# Estimates from a network trained on simulations for real and hypothetical materials (not calculations)

Ca2RhTaO6 in P21/c, at 300 K / ML-DFT-r2SCAN / median phonon lifetime (heat-carrying modes) 10.7 ps